ML-DFT (r2SCAN) gives the (010) surface of BaBiVO5 (P1) (from the bulk band edges) an ionization potential of 6.81 eV.
ML-DFT (r2SCAN) gives the (001) facet of potassium neodymium tungsten oxide (KNdW₂O₈) (C2/m) (from the bulk band edges) (remark: 4f levels left out) an ionization potential of 6.04 eV.